# Surrogate-model predictions for real and hypothetical materials

[ML-DFT-r2SCAN] Gd2Co14Ga3 in R-3m: plasma frequency = 3.1 eV
[ML-DFT-r2SCAN] NbAgO in P4/nmm: plasma frequency = 4.8 eV